Estimates from a network trained on simulations for materials that may not exist (not calculations):

With ML-r²SCAN, we obtain for TaSn2 on top of cadmium telluride (001) an interface energy per unit area of 0.77 J m⁻². With ML-RPBE, we obtain for the (112) surface of Mg4Al in C2/m an adsorption energy of atomic sulfur at the GGA-RPBE level of -1.81 eV. With ML-r²SCAN, we obtain for Zr3TiIn in Cmcm an incompressibility of 96 GPa. Calculations on Pb11CuGa4Te16 in P1 with ML-HSEsol yield a formation enthalpy of -0.38 eV/atom. Calculations on the (100) face of Ra2ThTiO6 in Fm-3m with ML-r²SCAN yield a surface formation energy of 0.93 J m⁻². With ML-r2SCAN+rVV10, we obtain for C9H13NO3Se2 in Pmn21 a CBM effective mass of 3.9 mₑ. Calculations on the (103) face of Mg5SeTe4 in I4/mmm (from the bulk band edges) with ML-r²SCAN yield an ionization potential of 4.85 eV. With ML-r2SCAN+rVV10, we obtain for the (210) face of BeSc2Te4 in Pnma an ionization potential of 5.46 eV. With ML-r2SCAN+rVV10, we obtain for trigonal titanium diselenide (0001) deposited on tetragonal Na2HgO2(110) (remark: this method failed a lab check) a work of interfacial separation of 0.31 J m⁻². With ML-r²SCAN, we obtain for Ca3Rh4Sn13 in Pm-3n a modulus of elasticity in shear of 32.5 GPa. Calculations on the (151) face of Y5Pd2Te2 in Cmcm with an ML model of the study of adsorption in HSE06+D4 (starting from r2SCAN's structures) yield a CO adsorption energy (HSE06+D4) of -2.47 eV. With ML-r²SCAN, we obtain for the (100) face of LaMgSi2 in I41/amd a surface formation energy of 1.00 J m⁻². With ML-r2SCAN with HSE06 band edges, we obtain for antisite Ca on the Zn sublattice in CaHgZn2Te4 in I-42m (in the growth regime where the defect forms most readily) (remark: further charges may be stable) a defect formation energy with E_F halfway between the VBM and CBM of 0.54 eV. Calculations on Bi2Ge2O7 in Fd-3m (calculated at 300 K) with ML-r²SCAN yield a κ_lat without phonon-isotope scattering of 2.39 W/m-K. Calculations on FeMn(PO4)2 in P21/m with ML-r2SCAN+U (remark: without LO-TO splitting) yield a highest-frequency Γ mode without LO–TO splitting of 1200 cm^-1. With ML-r2SCAN+U, we obtain for Ni29Ir2O32 in Cm an estimated E_g of 1.57 eV. Calculations on amorphous gallium-antimony-sulfur (6 at.% Ga, 73 at.% Sb and 21 at.% S) with ML-r2SCAN+D3 (remark: a learned potential made the glass) yield a formation energy per atom of -0.08 eV/atom. With ML-r2SCAN with HSE06's shift, we obtain for amorphous P/B/Al-doped SiO2 (12 cation % P, 5 cation % B and 4 cation % Al) (remark: a learned potential made the glass; this method failed a lab check) an estimated Tauc gap of 7.84 eV. With ML-HSE, we obtain for Rb3Mo2O8 in C2/m an ε_∞ of 2.65. Calculations on a C dopant on an O site in Mg2In2O5 in C2/m with ML-HSE (remark: further charges may be stable) yield an E(0/−) - E_VBM of 2.55 eV. Calculations on one barium and one yttrium atom with their lattice sites swapped in Y2BaGe2 in P4/mbm (charge: 0) with ML-r²SCAN yield a formation energy of a pair of neighbouring anti-site defects of 1.20 eV. With ML-r²SCAN, we obtain for AgInHf2As4 in I-4 a formation enthalpy of -0.46 eV/atom. With ML-r²SCAN, we obtain for Nb4V9Ge2Au6C8 in P3 a Drude plasma frequency of 2.54 eV. With ML-r²SCAN, we obtain for amorphous SiO2/HfO2 with a mixed-oxide dipole layer (50% Er, 50% Mg) (remark: a learned potential made the glass; this method failed a lab check; the HfO2 is largely crystalline) a shift in threshold voltage of -0.320 V.